Estimated by a model fitted to DFT

| Formula | Method | Ideal work of separation [J/m^2] |
|---|---|---|
| film of cubic BN(110) on tetragonal Sr3SiO5(101) | ML-r²SCAN+rVV10 | 1.51 |
| film of hexagonal Hf5Si3(0001) on hexagonal WN(0001) | ML-r²SCAN+rVV10 | 5.72 |
| film of orthorhombic Sr2Nb2O7(010) on orthorhombic CuSbS2(001) | ML-r²SCAN+rVV10 | 0.34 |
| Cmcm NiB(111) on Fm-3m Pt(111) | ML-r²SCAN+rVV10 | 4.06 |